Neural-network predictions for materials that may not exist (not simulated directly)

formula  space group  system  method  result
Al2ZnRe6(301) surface  #139  -  ML-r²SCAN  work function 4.9 eV
P-3m1 SnSe2(0001) on C2/m MnPS3(001)  -  -  ML-r2SCAN+rVV10 with HSE06 band edges  VBO (SnSe2 relative to MnPS3) 0.4 eV
Y2AlRu3Si4  C222  neutral Y vacancy, Y-rich  ML-r²SCAN  defect formation energy 4.6 eV
AlIn2LaS6  #15  -  ML-r2SCAN+rVV10  hole effective mass 1.4 mₑ